# Surrogate-model predictions for materials that may not exist

ML-r2SCAN+U run on Be2V(PO4)2 (P-3c1) finished: predicted band gap = 3.48 eV
ML-r2SCAN+rVV10 with HSE06 band edges run on Cd(0001)/Sr2TiO4(001) interface finished: electron barrier = 0.87 eV
ML-r2SCAN+U run on Cu3Be2O5 (P42/mmc), 300 K finished: isotopically pure lattice thermal conductivity = 40 W/(m K)
ML-r2SCAN with HSE06's shift run on Se75Ge21As4 glass (remark: a learned potential made the glass; this method failed a lab check) finished: predicted Tauc gap = 1.75 eV
ML-DFT (r2SCAN) run on Nb2Bi6PbO15 (P-1) finished: electronic permittivity by r2SCAN = 5.87
ML-HSEsol run on Hf3TiZn4As2N6 (P21) finished: electronic permittivity = 8.3
ML-DFT (r2SCAN) run on LaZr3Cr4Cu4B8 (C2) finished: bulk modulus = 164 GPa
ML-DFT (r2SCAN) run on BaCaLaBiO6(010) surface (Pc), from the bulk band edges finished: ionization potential = 6.22 eV
ML-hybrid DFT (HSE06) run on Li3ZnH5(100) surface (I4/mcm), from the bulk band edges finished: ionization potential = 5.47 eV
ML-hybrid DFT (HSE06) run on C7H2Ag2O6 (C2/c), neutral O vacancy, O-rich finished: defect formation energy = 2.74 eV
ML-r2SCAN with HSE06 band edges run on CaWO4 (calcium tungstate) (I41/a), substitutional Li on the Ca site (LiCa) (remark: further charges may be stable) finished: transition level above valence band (+1/0) = 0.69 eV
ML-r2SCAN+rVV10 run on 1L-MoTe2 in contact with ZrSiSe finished: unrelaxed work of separation = 0.31 J/m²
ML-DFT (r2SCAN) run on Sc4Nb2Ge3C3 (C2/c) finished: resistivity at 300 K = 53 μΩ cm
ML-DFT (r2SCAN) run on glassy Zr69Co17B14 (remark: a learned potential made the glass; the modulus is about 15% above a fully relaxed glass's) finished: Young's modulus = 84 GPa
an ML model of a learned potential run on S76Ge24 glass finished: density = 2.27 g/cm³
ML-hybrid DFT (HSE06) run on Cd7HgSbP3Se17(010) surface (Amm2), from the bulk band edges finished: ionization potential = 6.02 eV
ML-HSE06+SOC run on In0.3125Ga0.6875As0.3125Sb0.6875/GaSb, pseudomorphic on InAs(001) (remark: this method failed a lab check) finished: hole barrier from the first layer into the second = -0.11 eV
ML-HSE06+SOC run on Al0.75Ga0.25Sb/In0.4375Al0.5625As0.4375Sb0.5625 on GaAs(110) (remark: this method failed a lab check) finished: electron barrier from the first layer into the second = 0.11 eV
ML-r2SCAN+rVV10 run on Ca2MnSe3 (Pnma), neutral missing Se atom (VSe), Se-rich limit finished: defect formation energy = 4.00 eV
ML-DFT (r2SCAN) run on Sr5N2S2 (C2/m) finished: static permittivity = 16.3
an ML model of a dielectric-dependent hybrid+SOC run on Sr0.5Ca0.5SnO3/CaZr0.75Ti0.25O3 on LSAT(001) (remark: this method failed a lab check) finished: hole barrier from the first layer into the second = -0.47 eV
ML-r2SCAN+rVV10 with HSE06 band edges run on hexagonal GaN(10-10) on a rhombohedral ZnSnF6(01-12) substrate finished: valence offset (film less substrate) = 3.39 eV
ML-DFT (r2SCAN) run on Nb4N5 on 6H-SiC(000-1) finished: interface energy = 0.81 J/m²
ML-DFT (r2SCAN) run on Nb3Sn/Ga2AsSb(001) Schottky junction finished: interface energy = 0.52 J/m²